Surrogate-model predictions

Formula, Space group, System, Functional, Remark, Result
3C-SiC, -, "F–vacancy pair moving on the C sublattice, q=-1", ML-r²SCAN, -, migration barrier 3.95 eV
TiO2, I41/amd, "Mn migration by the interstitial mechanism, anatase, charge +4", ML-predicted r²SCAN, -, migration barrier 1.14 eV
sinoite (Si2N2O), -, P-Na pair (P_O–Na_Si), surrogate HSE06, shallow levels aren't counted, E(+/0) - E_VBM 2.13 eV
β-Si3N4, P63/m, C on N's site next to In on Si's site, surrogate HSE06, -, E_b (positive means attraction) for (C_N–In_Si)′′ from C_N′ + In_Si′ -1.06 eV
CaF2, Fm-3m, "Ta migration by the vacancy mechanism, fluorite-type, on Ca's site, paired with a vacancy of Ca, charge -1", estimated r²SCAN, -, migration barrier 2.64 eV
β-Ga2O3, C2/m, Ag on Ga's site next to interstitial F, ML-HSE06, shallow levels aren't counted, E(2−/3−) - E_VBM 2.53 eV
InGaZnO4, P2/m, "Zr-W pair (Zr_Ga–W_Ga), an ordered alloy", ML-HSE06, -, E_b (positive means attraction) for (W_Ga–Zr_Ga)^{••••} from W_Ga^{•••} + Zr_Ga^{•} -0.68 eV
In2O3, Ia-3, "Nb migration by the vacancy mechanism, bixbyite, on In's site, paired with a vacancy of In, charge -3", ML-estimated HSE06, -, migration barrier 2.8 eV